formula & space group & system & theory & remark & result \\
\hline
Zn4P6N12S & I-43m, no. 217 & (1 0 0)-oriented surface & ML-r2SCAN & - & γ_surf 2.20 J m⁻² \\
AuV3O9 & C2/c & - & ML-r2SCAN & - & ε_elec from r2SCAN 4.43 \\
La3Th2Sc3Pa12Ni6Ir6 & Amm2, no. 38 & - & ML-r2SCAN & - & unscreened plasma frequency 1.87 eV \\
TaSc7 & I4/mmm & (116) surface & ML-LDA & - & WF 3.58 eV \\
Sr3AsN & P1, no. 1 & - & ML-r2SCAN & - & modulus of rigidity 24.6 GPa \\
Ba2LaInC & P4/mmm, no. 123 & - & ML-r²SCAN+rVV10 & - & unscreened plasma frequency 2.61 eV \\
melt-quenched amorphous Si32.4Mg1.4O66.2 & - & - & an ML model of a learned potential & - & mass per unit volume 2.19 g/cm³ \\
melt-quenched amorphous Si36.7Zr1.5O32.1N29.6 & - & - & ML-r²SCAN+rVV10 & a learned potential made the glass & E 157 GPa \\
CuZn(110)/Li2O(111) (antifluorite type) & - & - & ML-r²SCAN+rVV10 with HSE06 band edges & - & electron barrier height 5.25 eV \\
Pnma Ru2Si(001)/Pnma GdGaO3(001) & - & - & ML-r²SCAN+rVV10 & this method failed a lab check & work per unit area to separate the interface into two free surfaces 1.99 J m⁻² \\
Rb3GaTe3 & C2/m & - & ML-r²SCAN+rVV10 & - & enthalpy of formation -1.05 eV/atom \\
CaZn2Sb2 & P-3m1, no. 164 & vacancy on the Ca sublattice, under the most favorable growth conditions for the defect & ML-r²SCAN+rVV10 with HSE06 band edges & further charges may be stable & defect formation energy at mid-gap 0.02 eV \\
PtP & Pnma, no. 62 & - & ML-PBEsol & - & resistivity ρ at 300 K 40.5 micro-ohm cm \\
largely disordered La3Ta on a-HfO2, with 2 O/nm² at the interface & - & - & ML-r2SCAN & a learned potential made the glass & work per unit area to separate the interface without relaxation 3.71 J m⁻² \\
Ti5SbTe3 & Cm, no. 8 & - & ML-r²SCAN+D3 & - & modulus of rigidity 41.4 GPa \\
Pm-3m BaSnO3(100) on R-3c GaF3(10-14) & - & - & ML-r²SCAN+rVV10 & this method failed a lab check & work per unit area to separate the interface into two free surfaces 1.41 J m⁻² \\
NaNS2O4F2 & P21/c, no. 14 & - & ML-r2SCAN & - & ε_elec from r2SCAN 2.10 \\
ZnPdScF7 & P21/c, no. 14 & (3 0 -2)-oriented surface, from the bulk band edges & ML-HSE06 & - & E_vac − E_VBM 8.91 eV \\
Li2SrUF8 & I-4, no. 82 & - & ML-HSE06 & - & ion-clamped dielectric constant 2.27 \\
RuO2 & I41/amd & neutral O vacancy, O-rich & ML-r2SCAN & - & formation enthalpy 3.34 eV \\
H10C9N5O3 & Cc, no. 9 & (1 0 0)-oriented surface & ML-RPBE & - & O adsorption energy (RPBE) 2.25 eV \\
HfNbFe8NiSb4 & Ima2 & - & ML-HSEsol & - & enthalpy of formation -0.09 eV/atom \\
amorphous iron-lanthanum-phosphorus (77 at.% Fe, 4 at.% La and 19 at.% P) & - & - & ML-r2SCAN & a learned potential made the glass & density (d) 7.00 g/cm³ \\
HfTiW2N4 & I41md, no. 109 & - & ML-r²SCAN, quasi-harmonic to first order & - & r2SCAN-calculated average linear thermal expansivity at T = 300 K 5.6 ppm/K \\